Estimates from a network trained on simulations (not simulated directly).

1. a-Ta34Te23Se43 (at.%): ML-r2SCAN+rVV10 (remark: a learned potential made the glass) density 7.81 g/cm³
2. CoMnPtO6 in #163, (0001) slab: ML-RPBE adsorption energy of N by RPBE 2.03 eV
3. cubic Rb2Se(111) on cubic AlP(100): ML-r2SCAN+rVV10 with HSE06 band edges valence offset (film less substrate) -0.24 eV
4. In2AlSb3 in #119, Sb interstitial (Sb_i): ML-r2SCAN+rVV10 with HSE06 band edges (remark: further charges may be stable) transition level above valence band (0/-1) 0.66 eV